Estimated by a model fitted to DFT

[estimated r²SCAN+rVV10] Pnnm PtGe2(010) on P21/c Ca3WO6(001) (remark: this method failed a lab check: work of separation): separation work = 1.37 J/m2
[estimated r²SCAN+rVV10] P-31m Ta2N(11-2-1) on P63/mmc InSe(0001) (remark: this method failed a lab check: work of separation): separation work = 1.56 J/m2
[estimated r²SCAN+rVV10] TiSi2(111) [Fddd] with a TaB2(10-12) overlayer: separation work = 3.11 J/m2
[estimated r²SCAN+rVV10] c-BN(110) with a Ti3O(0001) overlayer (remark: this method failed a lab check: work of separation): separation work = 3.87 J/m2
[estimated r²SCAN+rVV10] Zr(0001)/HfN(001) interface (remark: this method has passed no lab check, and failed one on pairs that react): ideal work of separation (W_sep) = 3.38 J/m2
[estimated r²SCAN+rVV10] Ca4Sb2O(001) with a WC(10-10) overlayer (remark: this method failed a lab check: work of separation): separation work = 1.21 J/m2
[estimated r²SCAN+rVV10] MgSiN2(100) with a RbLuSe2(10-11) overlayer: separation work = 0.6 J/m2
[estimated r²SCAN+rVV10] SrTa2O6(100) with a Ho2O2Se(01-11) overlayer: separation work = 1.03 J/m2
[estimated r²SCAN+rVV10] BAs(110) with a Nb3Si2(110) overlayer (remark: this method failed a lab check: work of separation): separation work = 3.76 J/m2
[estimated r²SCAN+rVV10] Ti2Se(010) with a ZrPtGe(001) overlayer: separation work = 3.14 J/m2
[estimated r²SCAN+rVV10] PbI2(0001) [4H polytype] with a TaC(100) overlayer (remark: this method failed a lab check: work of separation): separation work = 0.44 J/m2
[estimated r²SCAN+rVV10] Fm-3m VN(100) on I4/mcm Pt3Ge(101): separation work = 1.93 J/m2
[estimated r²SCAN+rVV10] Y6WO12(11-20) with a Hf(0001) overlayer (remark: this method failed a lab check: work of separation): separation work = 1.84 J/m2
[estimated r²SCAN+rVV10] HfH2(101) with a MoGe2(101) overlayer: separation work = 2.95 J/m2
[estimated r²SCAN+rVV10] CdTe(110) with a Ta5B6(010) overlayer (remark: this method failed a lab check: work of separation): separation work = 1.08 J/m2
[estimated r²SCAN+rVV10] Co2MnAl(100) with a Mo(110) overlayer: separation work = 4.91 J/m2
[estimated r²SCAN+rVV10] ZrPtGe(101) with a TaN(11-20) [P-6m2] overlayer: separation work = 3.13 J/m2
[estimated r²SCAN+rVV10] NaBr(100) with a Pd(111) overlayer (remark: this method failed a lab check: work of separation): separation work = 0.65 J/m2
[estimated r²SCAN+rVV10] Tm2O3(110) with a PdCu3(110) overlayer (remark: this method failed a lab check: work of separation): separation work = 1.86 J/m2
[estimated r²SCAN+rVV10] Nb3Sn(110) with an Ir2P(110) overlayer: separation work = 5.17 J/m2
[estimated r²SCAN+rVV10] Sr3GeO(100) with a Ca2Nb2O7(110) overlayer: separation work = 1.27 J/m2
[estimated r²SCAN+rVV10] LuRh2(100) with a NiSb2(010) overlayer: separation work = 3.05 J/m2
[estimated r²SCAN+rVV10] YRh2(100) with an Y2C(0001) overlayer: separation work = 2.84 J/m2
[estimated r²SCAN+rVV10] KBiS2(10-14) with a ZrTe(10-10) overlayer (remark: this method failed a lab check: work of separation): separation work = 0.32 J/m2